Surrogate-model predictions for materials that may not exist (not simulated directly).

Q: What does ML-r²SCAN give for ScPtAu [I4mm]?
A: The volume-specific absorption cross-section σ_abs/V of a small sphere in H₂O (700–1350 nm) is 8.14 μm²/μm³.

Task: estimate the ML-r²SCAN result for Au7 Tl1 [Fm-3m].
Answer: volume-specific absorption cross-section σ_abs/V of a small sphere in H₂O (700–1350 nm) 1.98 μm²/μm³

Task: estimate the ML-r²SCAN result for Co2 In3 Ir1 Mg3 [P-62m].
Answer: volume-specific absorption cross-section σ_abs/V of a small sphere in H₂O (700–1350 nm) 4.67 μm²/μm³

Q: What does ML-r²SCAN give for BiCu4Ga [F-43m]?
A: The volume-specific absorption cross-section σ_abs/V of a small sphere in H₂O (700–1350 nm) is 2.86 μm²/μm³.

Q: What does ML-r²SCAN+rVV10 give for In2 La1 S4 Sn1 [P2/m]?
A: The volume-specific absorption cross-section σ_abs/V of a small sphere in H₂O (700–1350 nm) is 5.93 μm²/μm³.

Task: estimate the ML-r²SCAN result for Ga6 Mg1 Y1 [P4/mmm].
Answer: volume-specific absorption cross-section σ_abs/V of a small sphere in H₂O (700–1350 nm) 1.87 μm²/μm³

Q: What does ML-r²SCAN give for La12In3Ga [P4/mmm]?
A: The volume-specific absorption cross-section σ_abs/V of a small sphere in H₂O (700–1350 nm) is 3.64 μm²/μm³.

Task: estimate the ML-r²SCAN result for Al2 Au2 Mg1 Y3 Zn1 [Amm2].
Answer: volume-specific absorption cross-section σ_abs/V of a small sphere in H₂O (700–1350 nm) 4.91 μm²/μm³

Task: estimate the ML-r²SCAN result for Bi1 Ga1 Ni2 Ti4 [R-3m].
Answer: volume-specific absorption cross-section σ_abs/V of a small sphere in H₂O (700–1350 nm) 4.93 μm²/μm³

Task: estimate the ML-r²SCAN result for Ca3 Ir1 Rh1 [Imm2].
Answer: volume-specific absorption cross-section σ_abs/V of a small sphere in H₂O (700–1350 nm) 7.18 μm²/μm³

Task: estimate the ML-r²SCAN result for Al5 Os6 Zn1 [Immm].
Answer: volume-specific absorption cross-section σ_abs/V of a small sphere in H₂O (700–1350 nm) 2.51 μm²/μm³

Task: estimate the ML-r²SCAN result for Nb2 Ru1 Si2 [P4/mbm].
Answer: volume-specific absorption cross-section σ_abs/V of a small sphere in H₂O (700–1350 nm) 3.47 μm²/μm³

Q: What does ML-r²SCAN give for Ca2 Pt1 Sn3 [Cm]?
A: The volume-specific absorption cross-section σ_abs/V of a small sphere in H₂O (700–1350 nm) is 5.00 μm²/μm³.

Task: estimate the ML-r²SCAN+rVV10 result for Ba2 S4 Sn1 Y1 [P2/m].
Answer: volume-specific absorption cross-section σ_abs/V of a small sphere in H₂O (700–1350 nm) 8.35 μm²/μm³

Task: estimate the ML-r²SCAN result for HfTi7Bi [R-3].
Answer: volume-specific absorption cross-section σ_abs/V of a small sphere in H₂O (700–1350 nm) 4.16 μm²/μm³

Task: estimate the ML-r²SCAN result for Rh1 S6 Ta3 [P6322].
Answer: volume-specific absorption cross-section σ_abs/V of a small sphere in H₂O (700–1350 nm) 7.31 μm²/μm³

Q: What does ML-r²SCAN give for Ni5 Pd1 [P31m]?
A: The volume-specific absorption cross-section σ_abs/V of a small sphere in H₂O (700–1350 nm) is 3.18 μm²/μm³.

Q: What does ML-r²SCAN give for Ag4 Al7 Ca3 [Pma2]?
A: The volume-specific absorption cross-section σ_abs/V of a small sphere in H₂O (700–1350 nm) is 4.36 μm²/μm³.

Q: What does ML-r²SCAN give for Ag7 Ba7 Bi7 Cu13 P2 [P1]?
A: The volume-specific absorption cross-section σ_abs/V of a small sphere in H₂O (700–1350 nm) is 5.38 μm²/μm³.

Task: estimate the ML-r²SCAN+rVV10 result for Bi1 La5 Se4 [I4mm].
Answer: volume-specific absorption cross-section σ_abs/V of a small sphere in H₂O (700–1350 nm) 23.6 μm²/μm³

Q: What does ML-r²SCAN give for Ca2Ag3Si2 [C2/m]?
A: The volume-specific absorption cross-section σ_abs/V of a small sphere in H₂O (700–1350 nm) is 6.35 μm²/μm³.

Q: What does ML-r²SCAN give for MgInGa [P-62m]?
A: The volume-specific absorption cross-section σ_abs/V of a small sphere in H₂O (700–1350 nm) is 1.82 μm²/μm³.

Task: estimate the ML-r²SCAN result for Y2LaRh2 [Cmmm].
Answer: volume-specific absorption cross-section σ_abs/V of a small sphere in H₂O (700–1350 nm) 5.59 μm²/μm³

Task: estimate the ML-r²SCAN result for Co4 In5 Pd1 [P4/mmm].
Answer: volume-specific absorption cross-section σ_abs/V of a small sphere in H₂O (700–1350 nm) 6.51 μm²/μm³

Q: What does ML-r²SCAN give for Au3 Hf2 Ru1 [P4mm]?
A: The volume-specific absorption cross-section σ_abs/V of a small sphere in H₂O (700–1350 nm) is 4.87 μm²/μm³.

Task: estimate the ML-r²SCAN result for Zr2TiNi9 [P4/mmm].
Answer: volume-specific absorption cross-section σ_abs/V of a small sphere in H₂O (700–1350 nm) 1.52 μm²/μm³

Q: What does ML-r²SCAN give for CoNiPdIn [I-4m2]?
A: The volume-specific absorption cross-section σ_abs/V of a small sphere in H₂O (700–1350 nm) is 5.08 μm²/μm³.

Q: What does ML-r²SCAN give for Mo2 Sn1 Ti1 [Ama2]?
A: The volume-specific absorption cross-section σ_abs/V of a small sphere in H₂O (700–1350 nm) is 3.40 μm²/μm³.

Task: estimate the ML-r²SCAN result for Sc4ZrRh5 [C2/m].
Answer: volume-specific absorption cross-section σ_abs/V of a small sphere in H₂O (700–1350 nm) 5.90 μm²/μm³

Task: estimate the ML-r²SCAN result for Ir2 Mg8 Pd1 [C2/m].
Answer: volume-specific absorption cross-section σ_abs/V of a small sphere in H₂O (700–1350 nm) 5.02 μm²/μm³

Q: What does ML-r²SCAN give for Ru2NbSn [Fm-3m]?
A: The volume-specific absorption cross-section σ_abs/V of a small sphere in H₂O (700–1350 nm) is 2.48 μm²/μm³.

Q: What does ML-r²SCAN give for Ag3 Ir1 Si2 [P4mm]?
A: The volume-specific absorption cross-section σ_abs/V of a small sphere in H₂O (700–1350 nm) is 4.66 μm²/μm³.